According to ML-DFT (PBEsol), NbMo3N2 (niobium molybdenum nitride) (P4mm, No. 99) has an estimated band gap of 0.00 eV.